Surrogate-model predictions for possibly hypothetical materials:

ML-DFT (r2SCAN) run on Sn₄Zn₂Au₂Y₂Sr [Immm] finished: ω_p = 2.98 eV
ML-DFT (r2SCAN) run on Rh₄ScSi₆ [I-42m] finished: ω_p = 2.89 eV
ML-DFT (r2SCAN) run on BaCaIr2N2 [P-4m2] finished: ω_p = 5.50 eV
ML-DFT (r2SCAN) run on Pt₅CuCr₂Nb₂Y [P-31m] finished: ω_p = 2.51 eV
ML-DFT (r2SCAN) run on PdRh₆Mo [P-6m2] finished: ω_p = 4.96 eV
ML-DFT (r2SCAN) run on SnNb₉Zr₂Mg₂ [R-3m] finished: ω_p = 3.27 eV
ML-DFT (r2SCAN) run on Bi₄Eu₃ [I-43d] finished: ω_p = 1.95 eV
ML-DFT (r2SCAN) run on Rh₉FeZr₂ [P4/mmm] finished: ω_p = 4.61 eV
ML-DFT (r2SCAN) run on Mg6Pt2Cu [P-3m1] finished: ω_p = 6.45 eV
ML-DFT (r2SCAN) run on Ti4ZrBi4 [I4/m] finished: ω_p = 2.23 eV
ML-DFT (r2SCAN) run on In₈Nb₂Mo [Immm] finished: ω_p = 2.48 eV
ML-DFT (r2SCAN) run on AlMg₃Co₄ [R3] finished: ω_p = 3.05 eV
ML-DFT (r2SCAN) run on Al₄Pt₄La₃ [I-43m] finished: ω_p = 2.56 eV
ML-DFT (r2SCAN) run on Ir₂₁Mo₉Hg₄Pr [P6₃mc] finished: Drude plasma frequency calculated with r2SCAN = 2.48 eV
ML-r2SCAN+rVV10, from the Fermi surface run on Nb₂VNa₂S₆ [R32] finished: average Drude plasma frequency = 1.13 eV
ML-DFT (r2SCAN) run on LaY7Co8Sn4Ge4C4 [Amm2] finished: ω_p = 1.85 eV